Machine-learning estimates, not calculations

1. polar orthorhombic HfO2, I on O's site next to a vacancy of O: ML-HSE06 (remark: shallow levels aren't counted) ε(-1/-3) above the valence band maximum 5.4 eV